Formula, Symmetry, Case, Theory, Remark, Result
hexagonal In2GaAsP2, P63mc, -, ML-r²SCAN+rVV10, -, estimated bandgap energy 0.86 eV
cubic lanthanum gallium oxide La3Ga5O12, Ia-3d, temperature: 300 K, ML-r2SCAN, -, isotopically pure lattice thermal conductivity 6.9 W/mK
cubic Ca4OSe3, P-43m, "neutral Se vacancy, Se-rich conditions", ML-r2SCAN, -, energy of formation 4.98 eV
orthorhombic zirconium iron nitride Zr9Fe2N5, C2221, -, ML-PBEsol, -, bulk elastic modulus 193 GPa
tetragonal manganese ruthenium silicide MnRu3Si6, P-4c2, -, ML-HSE06, -, estimated bandgap energy 0.58 eV
Ta2CuHfTe8, Imm2, -, ML-vdW-DF3-opt2, -, formation energy -0.37 eV atom⁻¹
non-crystalline As27Te21Se52 (at.%), -, -, ML-r²SCAN with HSE06's shift, a learned potential made the glass; this method failed a lab check, estimated band gap energy by the Tauc method 1.13 eV
P63/mmc Co(10-11) on Pa-3 ZnSe2(110), -, -, ML-r²SCAN+rVV10 with HSE06 band edges, this method failed a lab check, electron injection barrier 1.05 eV
orthorhombic Na2Mg3(WO4)3(OH)2·4H2O, Cmc21, -, ML-HSE06, -, estimated bandgap energy 6.32 eV
cubic cesium potassium lutetium chloride Cs2KLuCl6, Fm-3m, -, ML-HSE06, -, estimated bandgap energy 6.72 eV
trigonal iron rhodium oxide FeRh3O6, P-3m1, -, ML-r²SCAN+U, -, formation energy -1.07 eV atom⁻¹
boron arsenide (111)B on top of potassium fluoride (100), -, -, ML-r²SCAN+rVV10, this method failed a lab check, work per unit area to separate the interface into two free surfaces 0.23 J/m2
monoclinic Ca8HfZnP4O21, Cc, -, ML-HSE06, -, high-frequency relative permittivity 2.94
trigonal Y2Cu3Pd3Au8 intermetallic, P-3m1, (01-14) face, ML-r2SCAN, -, workfunction 4.43 eV
potassium tetrachloroplatinate (111) with a chromium disilicide (10-10) overlayer, -, -, ML-r²SCAN+rVV10 with HSE06 band edges, -, barrier height for holes going from CrSi2 to K2PtCl4 1.96 eV
orthorhombic BaLiScTe2Se, Cmcm, "interstitial Li (Li_i) diffusion, ion charge: 1, path: the easiest", ML-r²SCAN+rVV10 on a learned potential's paths, -, migration barrier 0.53 eV
Zr2Pd2CuAgIn2, P-4m2, -, ML-r2SCAN, -, plasma energy 3.79 eV
TaN-terminated ε-Fe2N-type ditantalum nitride (−12−11) with a platinum(111) overlayer, -, -, ML-r²SCAN+rVV10, this method failed a lab check, reversible work per unit area to separate the interface into two free surfaces 5.07 J/m2
triclinic NiAsO3, P1, -, ML-r2SCAN, without LO-TO splitting, ω_max(Γ) 837 cm-1
orthorhombic barium magnesium telluride BaMgTe2, Pnma, substitutional La on the Ba site, ML-DD-RSH-CAM, further charges may be stable, (+/0) donor level above the valence band 2.14 eV
hexagonal scandium gallium niobium nitride Sc4GaNbN2, P-6m2, -, ML-r2SCAN, -, bulk elastic modulus 124 GPa
"hexagonal molybdenum ditelluride (0001) with a RbLuO2(0001) overlayer, fit 2", -, -, ML-r²SCAN+rVV10 with HSE06 band edges, -, barrier height for holes going from RbLuO2 to MoTe2 0.20 eV
cubic thallium protactinium oxide Tl3PaO4, I-43m, -, ML-r2SCAN, -, ε_elec from r2SCAN 6.03
"interface of β-AlInxGa1−xO3 (x = 0.25) with β-AlGaO3, coherently strained to (−201)-oriented β-Al1.25In0.5Ga0.25O3", -, -, an ML model of a dielectric-dependent hybrid + spin-orbit coupling, this method failed a lab check, barrier height for holes going from β-AlIn0.25Ga0.75O3 to β-AlGaO3 0.11 eV